Estimated by a model fitted to DFT

P42/nmc HfO2(001) on P21 HfZrO4(001) [ferroelectric hafnia (100)]
functional: ML-predicted r2SCAN+rVV10
work of separation: 3.6 J/m²

ditantalum boride (001)/bismuth diselenide (100)
functional: ML-predicted r2SCAN+rVV10
remark: this method failed a lab check: work of separation
work of separation: 3.3 J/m²

antimony trisulfide (101)/indium tantalate (110)
functional: ML-predicted r2SCAN+rVV10
work of separation: 0.4 J/m²

Al3Sc(111) deposited on sodium tantalate (120)
functional: ML-predicted r2SCAN+rVV10
remark: this method failed a lab check: a work of adhesion's change between two substrates
work of separation: 1.1 J/m²